# ML estimates

CaLa2Y6 (P42/mmc) | ML-r²SCAN | intrinsic resistivity at 300 K 134 uOhm cm
Y3Sc9Al4B20 (P-62m) | ML-r²SCAN | intrinsic resistivity at 300 K 20.8 uOhm cm
DyIrP (P63/mmc) | ML-r²SCAN | intrinsic resistivity at 300 K 44.7 uOhm cm
orthorhombic Mn8NS7 (Immm, No. 71) | ML-PBEsol with spin–orbit coupling | intrinsic resistivity at 300 K 100 uOhm cm